Machine-learning estimates for possibly hypothetical materials (not first-principles results):

## barium(110) in contact with SnO2-terminated cubic perovskite-type barium stannate (001)
ML-r2SCAN+rVV10 with HSE06 band edges results
n-SBH: -0.74 eV

## W(110) on SrSnO3(001) (orthorhombic perovskite structure)
ML-r2SCAN+rVV10 with HSE06 band edges results
n-SBH: -0.13 eV

## gallium(010) in contact with alumina(100) (β-gallia type)
ML-r2SCAN+rVV10 with HSE06 band edges results
n-SBH: 3.32 eV

## RuAl(110) on Al2O3(0001) (corundum structure)
ML-r2SCAN+rVV10 with HSE06 band edges results
n-SBH: 5.08 eV

## Al(001) on Nb2O5(110) (B-type pentoxide structure)
ML-r2SCAN+rVV10 with HSE06 band edges results
n-SBH: 0.42 eV

## Co(0001) on SiO2(001) (α-cristobalite structure)
ML-r2SCAN+rVV10 with HSE06 band edges results
n-SBH: 3.40 eV

## copper(001) in contact with Ca-terminated orthorhombic perovskite-type calcium zirconate (010)
ML-r2SCAN+rVV10 with HSE06 band edges results
n-SBH: 1.98 eV

## cobalt(0001) in contact with fluorite-type thorium dioxide (110)
ML-r2SCAN+rVV10 with HSE06 band edges results
n-SBH: 2.95 eV